Approximate values: calculated results with some random noise added.

With the approximate r²SCAN+rVV10 with HSE06 band edges functional, the hole barrier from the lower sheet into the upper for a GeBi2Te4/phosphorene van der Waals heterostructure (remark: this method failed a lab check: barrier for holes) works out to about 0.2 eV.
Estimated hole barrier from the lower sheet into the upper for a HfS2/MoSSe van der Waals heterostructure (remark: this method failed a lab check: barrier for holes) (approximate r²SCAN+rVV10 with HSE06 band edges): about 1.08 eV.
Turning to a PbI2/PtSSe van der Waals heterostructure (remark: this method failed a lab check: barrier for holes), the approximate r²SCAN+rVV10 with HSE06 band edges hole barrier from the lower sheet into the upper amounts to 1.0 eV.
As for a GaSe/PdSe2 van der Waals heterostructure (remark: this method failed a lab check: barrier for holes), the hole barrier from the lower sheet into the upper with approximate r²SCAN+rVV10 with HSE06 band edges comes out at about -0.4 eV.
For the hole barrier from the lower sheet into the upper for a WTeSe/WSi2N4 van der Waals heterostructure (remark: this method failed a lab check: barrier for holes), the approximate r²SCAN+rVV10 with HSE06 band edges value is -0.1 eV.
The hole barrier from the lower sheet into the upper for a GaSe/PbBi2Te4 van der Waals heterostructure (remark: this method failed a lab check: barrier for holes), according to approximate r²SCAN+rVV10 with HSE06 band edges, is about 0.9 eV.
When LaOBr on PtSe2 (remark: this method failed a lab check: barrier for holes) is treated with approximate r²SCAN+rVV10 with HSE06 band edges, the hole barrier from the lower sheet into the upper is 1.7 eV.
For Bi2Se3 on GaS (remark: this method failed a lab check: barrier for holes), the hole barrier from the lower sheet into the upper expected from approximate r²SCAN+rVV10 with HSE06 band edges is about -0.5 eV.
Within approximate r²SCAN+rVV10 with HSE06 band edges, the hole barrier from the lower sheet into the upper for Ca(OH)2 on WSe2 (remark: this method failed a lab check: barrier for holes) comes to about 1.08 eV.
When an In2Se3-tet/CdI2 van der Waals heterostructure (remark: this method failed a lab check: barrier for holes) is treated with approximate r²SCAN+rVV10 with HSE06 band edges, the hole barrier from the lower sheet into the upper is -1.32 eV.
In approximate r²SCAN+rVV10 with HSE06 band edges, the hole barrier from the lower sheet into the upper associated with a Cu2WS4/WTe2 van der Waals heterostructure (remark: this method failed a lab check: barrier for holes) is about 1.25 eV.
For a ZrSSe/MoSi2N4 van der Waals heterostructure (remark: this method failed a lab check: barrier for holes), the hole barrier from the lower sheet into the upper expected from approximate r²SCAN+rVV10 with HSE06 band edges is 0.28 eV.
If you need the hole barrier from the lower sheet into the upper for a GeBi2Te4/ZnPS3 van der Waals heterostructure (remark: this method failed a lab check: barrier for holes), approximate r²SCAN+rVV10 with HSE06 band edges gives about -1.22 eV.
Using approximate r²SCAN+rVV10 with HSE06 band edges, we find that the hole barrier from the lower sheet into the upper for HfS2 on In2Se3-up (remark: this method failed a lab check: barrier for holes) is about 0.09 eV.
For a PdSe2/MoTeS van der Waals heterostructure (remark: this method failed a lab check: barrier for holes), the hole barrier from the lower sheet into the upper expected from approximate r²SCAN+rVV10 with HSE06 band edges is about -0.3 eV.
When an In2Se3-tet/GaSe van der Waals heterostructure (remark: this method failed a lab check: barrier for holes) is treated with approximate r²SCAN+rVV10 with HSE06 band edges, the hole barrier from the lower sheet into the upper is about -0.89 eV.
Q: What is the approximate r²SCAN+rVV10 with HSE06 band edges hole barrier from the lower sheet into the upper for SnS on WSTe (remark: this method failed a lab check: barrier for holes)? A: about 0.32 eV.
The predicted hole barrier from the lower sheet into the upper for a PtSe2/MoS2 van der Waals heterostructure (remark: this method failed a lab check: barrier for holes), using approximate r²SCAN+rVV10 with HSE06 band edges, is -0.47 eV.
